Estimates, from a fitted model

Columns: ML-estimated enthalpy of formation [eV/atom]; ML-estimated volume per atom [Å³]; ML-estimated bulk modulus B [GPa]; ML-estimated Debye temperature Θ_D [K]
orthorhombic intermetallic SrBi2 (Cmcm, orthorhombic) | -0.67 33 40 150
Ho3B5O12 | -3.3 9.8 190 640
RuO3 (ruthenium oxide) | -0.8 11.7 90 440
PtI2 | -0.16 32 22 120
intermetallic SmZn9Ni3 | -0.30 14.8 100 330
Si5Pd4 | -0.46 15.0 150 360
Fe2.57Al0.187In0.033O4 (iron aluminum indium oxide) | -1.8 10.3 200 570
In6Cs2Sr6GeO18 | -2.4 15.8 100 340
CaCuSi4O4N4 | -2.0 11.7 140 640
Ca2ScFeO5 | -3.0 12.7 130 520
intermetallic NiPb | -0.04 18.4 100 210
SrVF7 (strontium vanadium fluoride) | -3.3 13.1 44 320
GeC0.995N0.005 | 0.15 12.0 190 740
Ca1.61Lu0.09F1.39 (calcium lutetium fluoride) | -2.9 19.3 50 390
PdBr4 (palladium bromide) | -0.26 29 15 130
CaAs2 (calcium arsenide) | -0.77 23 46 290